Task: estimate the ML-r²SCAN result for monoclinic Sr<sub>2</sub>Zr<sub>3</sub>O<sub>8</sub> in C2/m (for T = 300 K).
Answer: κ<sub>L</sub> (isotopically pure) 6 W m⁻¹ K⁻¹

Q: What does ML-r²SCAN give for trigonal InAl<sub>2</sub>Sb<sub>3</sub> in P3m1?
A: The Tr(κ<sub>L</sub>)/3 of the isotopically pure material at 300 K (BTE, r2SCAN functional) is 18 W m⁻¹ K⁻¹.

Q: What does ML-r²SCAN give for orthorhombic NaSrSb in Pnma?
A: The Tr(κ<sub>L</sub>)/3 of the isotopically pure material at 300 K (BTE, r2SCAN functional) is 2.0 W m⁻¹ K⁻¹.

Task: estimate the ML-r2SCAN+rVV10 result for SrY2Te4 in Pnma.
Answer: Tr(κ<sub>L</sub>)/3 of the isotopically pure material at 300 K (BTE, r2SCAN functional) 1.5 W m⁻¹ K⁻¹

Task: estimate the ML-r²SCAN result for monoclinic ScSb<sub>15</sub>O<sub>24</sub> in Pm.
Answer: Tr(κ<sub>L</sub>)/3 of the isotopically pure material at 300 K (BTE, r2SCAN functional) 1.0 W m⁻¹ K⁻¹

Task: estimate the ML-r²SCAN result for orthorhombic CdBeO<sub>2</sub> in Pna2<sub>1</sub> (for T = 300 K).
Answer: κ<sub>L</sub> (isotopically pure) 8 W m⁻¹ K⁻¹

Task: estimate the ML-r²SCAN result for monoclinic Mg<sub>4</sub>BeCu<sub>2</sub>SnTe<sub>3</sub>Se<sub>5</sub> in P2<sub>1</sub>.
Answer: Tr(κ<sub>L</sub>)/3 of the isotopically pure material at 300 K (BTE, r2SCAN functional) 4 W m⁻¹ K⁻¹

Q: What does ML-r²SCAN give for Cs3V3GaH6Rh in C2/c (temperature: 300)?
A: The Tr(κ<sub>L</sub>)/3 of the isotopically pure material at 300 K (BTE, r2SCAN functional) is 1.7 W m⁻¹ K⁻¹.

Task: estimate the ML-r²SCAN result for rhombohedral Ba<sub>3</sub>YRuO<sub>6</sub> in R-3c (for T = 300 K).
Answer: κ<sub>L</sub> (isotopically pure) 5 W m⁻¹ K⁻¹

Task: estimate the ML-r²SCAN result for trigonal Sr<sub>4</sub>Bi<sub>2</sub>O<sub>9</sub> in P-3c1.
Answer: Tr(κ<sub>L</sub>)/3 of the isotopically pure material at 300 K (BTE, r2SCAN functional) 2.6 W m⁻¹ K⁻¹

Q: What does ML-r²SCAN give for monoclinic BaBe<sub>2</sub>Si<sub>2</sub>O<sub>7</sub> in P2?
A: The Tr(κ<sub>L</sub>)/3 of the isotopically pure material at 300 K (BTE, r2SCAN functional) is 6 W m⁻¹ K⁻¹.

Task: estimate the ML-r2SCAN+rVV10 result for monoclinic Fr<sub>2</sub>Rb<sub>2</sub>Be<sub>2</sub>Fe<sub>2</sub>Se<sub>7</sub> in Cm.
Answer: Tr(κ<sub>L</sub>)/3 of the isotopically pure material at 300 K (BTE, r2SCAN functional) 0.6 W m⁻¹ K⁻¹